Machine-learning estimates, not calculations

| crystal | case | method | remark | ε(+/2+) − E$_{v}$ [eV] |
|---|---|---|---|---|
| monoclinic hafnium dioxide | Ti$_\text{Hf}$-Nb$_\text{Hf}$ complex | estimated HSE06 hybrid DFT | shallow levels aren't counted | 0.13 |